Output of a DFT surrogate for real and hypothetical materials (not calculations).

ML-r2SCAN run on Au1 Fe2 Zn3 [P4/mmm] finished: Poisson's ratio = 0.366
ML-r2SCAN run on Au5 Bi2 Ge3 Pt5 Sc5 [F-43m] finished: reflectivity at the dip = 45.4 %
ML-r2SCAN run on Fe2 Si1 [Pnma] finished: F_vib including zero-point energy at 600 K = -89 meV atom⁻¹
ML-r2SCAN run on Er1 In3 Pd2 [P6/mmm] finished: DOS(E_F) = 0.376 per eV per atom
ML-r2SCAN run on Pd5Te3 [P21] finished: plasmonic figure of merit −ε′/ε″ at 633 nm = 0.38
ML-r2SCAN run on In1 Sb2 Sc4 Se1 [P2/m] finished: cell volume per atom = 24.1 Å^3/atom
ML-r2SCAN run on La2 O6 Ru1 Si1 [P21/c], neutral vacancy on the O sublattice (V(O)) finished: total magnetic moment difference (cell with one vacancy minus perfect cell) = 0.008 Bohr magnetons
ML-r2SCAN run on Cu1 Hf2 Si3 [Fmmm] finished: volume-normalised absorption cross-section of a small spherical particle in water over 400–700 nm = 12.0 μm²/μm³
ML-r2SCAN run on Mg16 V1 Y2 [R3m] finished: spin polarization P of the electric current = -7 %
ML-r2SCAN+rVV10 run on P63/mmc Cr2AlC(0001) on P4/mmm FePt(101) finished: contact potential difference Φ(Cr2AlC) − Φ(FePt) = -0.13 eV
ML-r2SCAN run on Cu3 In1 [Pmmn], neutral vacancy on the Cu sublattice (V(Cu)), copper chemical potential at its upper limit finished: unrelaxed E_form = 0.57 eV
ML-r2SCAN+rVV10 run on Bi1 Y1 Zr2 [Immm] finished: elastic stiffness constant C33 = 121 GPa